Approximate values from a learned model (not calculations):

[ML-r2SCAN+rVV10] Ca₂SrPo₃ (Immm): hole effective mass = 0.51 mₑ
[ML-r2SCAN+rVV10] CuPd (110) on VC (110) (rock salt structure) (remark: this method failed a lab check): W_sep = 3.88 J/m²